Estimates for ideal, clean interfaces

a cubic zirconium oxysulfide (110)/cubic barium oxide (100) stack was studied in estimated r2SCAN+rVV10, where its work of separation equals 0.95 J/m².
a rhombohedral Pt2Te3(0001)/hexagonal Hf5Si3(0001) stack was studied in estimated r2SCAN+rVV10, where its work of separation equals 2.09 J/m².
Within estimated r2SCAN+rVV10, Cmcm Zr3AlN(010) on P-31c Ti6O(0001) is found to have a work of separation of 3.79 J/m².
Within estimated r2SCAN+rVV10, a face-centered cubic rhodium(100)/rock-salt nickel oxide (100) stack (remark: this method failed a lab check: work of separation) is found to have a work of separation of 1.7 J/m².
Cmc21 WP2(010) on Pm-3m HfRu(110) was studied in estimated r2SCAN+rVV10, where its work of separation equals 2.91 J/m².
F-43m GaAs(110) on Fddd RuAl2(001) was studied in estimated r2SCAN+rVV10, where its work of separation equals 1.65 J/m².
Within estimated r2SCAN+rVV10, Fm-3m NaCl(100) on Cmme Pb2OClF(010) is found to have a work of separation of 0.28 J/m².
a cubic lead titanate (110)/defect chalcopyrite zinc indium selenide (100) stack was studied in estimated r2SCAN+rVV10, where its work of separation equals 0.25 J/m².
a cubic trimolybdenum silicide (110)/trigonal dititanium oxide (10-10) stack was studied in estimated r2SCAN+rVV10, where its work of separation equals 4.89 J/m².
Pnma LaLuO3(001) on P-43n Ag3PO4(110) was studied in estimated r2SCAN+rVV10, where its work of separation equals 1.52 J/m².
Pm-3m NdCd(100) on Pnma PtSi(011) was studied in estimated r2SCAN+rVV10, where its work of separation equals 3.18 J/m².
Within estimated r2SCAN+rVV10, a hexagonal zinc oxide (10-10)/enargite-type copper selenophosphate (110) stack is found to have a work of separation of 0.67 J/m².
Within estimated r2SCAN+rVV10, a cubic hafnium dodecaboride (110)/hexagonal iron monostannide (10-10) stack is found to have a work of separation of 2.62 J/m².
Within estimated r2SCAN+rVV10, a hexagonal beryllium(10-11)/orthorhombic barium chloride (001) stack (remark: this method failed a lab check: work of separation) is found to have a work of separation of 0.44 J/m².
Within estimated r2SCAN+rVV10, a B2 thorium monotelluride (110)/body-centered cubic tantalum(100) stack is found to have a work of separation of 2.73 J/m².
a hexagonal zirconium diboride (0001)/antifluorite potassium telluride (110) stack was studied in estimated r2SCAN+rVV10 (remark: this method failed a lab check: work of separation), where its work of separation equals 1.02 J/m².
Fd-3m NdPt2(100) on Pm-3m SrTiO3(100) was studied in estimated r2SCAN+rVV10 (remark: this method failed a lab check: work of separation), where its work of separation equals 2.71 J/m².
a cubic strontium fluoride (110)/cubic aluminum arsenide (100) stack was studied in estimated r2SCAN+rVV10, where its work of separation equals 0.8 J/m².
a cubic barium stannate (100)/monoclinic arsenic triselenide (010) stack was studied in estimated r2SCAN+rVV10, where its work of separation equals 0.45 J/m².
a trigonal Sb2Te(0001)/cubic LaZn(100) stack was studied in estimated r2SCAN+rVV10, where its work of separation equals 2.06 J/m².
a chalcopyrite-type CuPN2(110)/trigonal magnesium iodide (01-11) stack was studied in estimated r2SCAN+rVV10, where its work of separation equals 0.51 J/m².
Within estimated r2SCAN+rVV10, a cubic zinc sulfide (110)/monoclinic Ga4GeO8(20-1) stack is found to have a work of separation of 0.31 J/m².
a NaCl-type thorium monophosphide (100)/tetragonal copper dialuminide (110) stack was studied in estimated r2SCAN+rVV10, where its work of separation equals 1.88 J/m².
Within estimated r2SCAN+rVV10, a cubic tantalum nitride (100)/cubic barium fluoride (111) stack (remark: this method failed a lab check: work of separation) is found to have a work of separation of 0.9 J/m².
a hexagonal chromium aluminum carbide (0001)/hexagonal carbon(0001) stack was studied in estimated r2SCAN+rVV10, where its work of separation equals 1.58 J/m².
Within estimated r2SCAN+rVV10, F-43m GaAs(100) on I-4 ZnAl2Se4(100) is found to have a work of separation of 1.25 J/m².
a body-centered cubic tungsten(100)/orthorhombic AlInN2(010) [wurtzite (10-10)] stack was studied in estimated r2SCAN+rVV10 (remark: this method failed a lab check: work of separation), where its work of separation equals 3.56 J/m².
Pnnm CrB4(100) on P42/n Zr3Si(110) was studied in estimated r2SCAN+rVV10, where its work of separation equals 5.61 J/m².
Within estimated r2SCAN+rVV10, a pyrochlore bismuth ruthenate (111)/face-centered cubic rhodium(111) stack is found to have a work of separation of 2.38 J/m².
Within estimated r2SCAN+rVV10, a cubic ZrRh3(100)/defect chalcopyrite zinc indium selenide (100) stack (remark: this method failed a lab check: work of separation) is found to have a work of separation of 2.39 J/m².
the titanium nitride (001)–rutile-structured ruthenium dioxide (110) interface was studied in estimated r2SCAN+rVV10 (remark: this method has passed no lab check, and failed one on pairs that react), where its work of separation equals 2.69 J/m².
a CdI2-type palladium ditelluride (0001)/cubic Laves phase MgCu2(100) stack was studied in estimated r2SCAN+rVV10, where its work of separation equals 1.73 J/m².